SnGa₂La₃TeS₂ (I4/mmm, #139) by ML-r2SCAN+rVV10 -> reflectance (550 nm) 37.6 %
Hf7TiFe7NiB24 (Cccm) by ML-r2SCAN -> largest spin moment within a sphere 1.79 μB
CsBO2 (R-3c) by ML-r2SCAN -> electron Frohlich coupling 4.3
HfSb (P6₃/mmc, #194) by ML-r2SCAN -> Debye temperature 257 K
YMg6Sn6 (Immm) by ML-r2SCAN -> interband ε2 (0.75 eV) 50.7
Co₃Tl₂PaHf₃Te₁₂ (P1, #1) by ML-r2SCAN+rVV10 -> magnetisation 0.004 T
ClO₃F (R3m, #160) by ML-r2SCAN shifted to the HSE06 gap + SOC -> refractive index at long wavelengths 1.552
AgMgGaS3 (Cm) by ML-r2SCAN -> size of hydrostatic d 0.57 pC/N
TaScPdO₆ (P6̄c2, #188) by ML-r2SCAN -> largest longitudinal g 9 mV m/N
ZnCsF₃ (Pm3̄m, #221) by ML-r2SCAN -> formation energy with spin-orbit coupling -2.76 eV/atom
SnPCS₆ (C2, #5) by ML-HSE06 -> predicted least direct gap with spin-orbit coupling 1.63 eV
HoB6RuPt (Pbam) by ML-r2SCAN -> elastic constant (C44) 127.8 GPa